Estimates from a network trained on simulations for possibly hypothetical materials (not calculations)

ML-r2SCAN meta-GGA run on Ti2VCo20B6 (Fm-3m, No. 225) finished: RMS Fermi velocity = 1.65 ×10⁵ m/s
ML-r2SCAN meta-GGA run on Y2NiFeAl3Ti2 (Amm2, No. 38) finished: RMS Fermi velocity = 2.05 ×10⁵ m/s
ML-r2SCAN meta-GGA run on V3MnRu4 (R-3m, No. 166) finished: RMS Fermi velocity = 2.71 ×10⁵ m/s
ML-r2SCAN meta-GGA run on Ru4Cu3 (I4/mmm, No. 139) finished: RMS Fermi velocity = 4.36 ×10⁵ m/s
ML-r2SCAN meta-GGA run on BeTi4N4 (I4/m, No. 87) finished: RMS Fermi velocity = 4.26 ×10⁵ m/s
ML-r2SCAN meta-GGA run on Bi2AuSi3 (Fmmm, No. 69) finished: RMS Fermi velocity = 8.1 ×10⁵ m/s
ML-r2SCAN meta-GGA run on Hf2RuSe2 (P4/mbm, No. 127) finished: RMS Fermi velocity = 3.62 ×10⁵ m/s
ML-r2SCAN meta-GGA run on LaAgZn2 (Cmcm) finished: RMS Fermi velocity = 4.44 ×10⁵ m/s